Estimated by a model fitted to DFT

| crystal | method | remark | work of separation W_sep [J m⁻²] |
|---|---|---|---|
| Au(111)–Ga-terminated Ti2GaC(0001) interface | estimated r2SCAN+rVV10 | this method has passed no lab check, and failed one on pairs that react | 2.59 |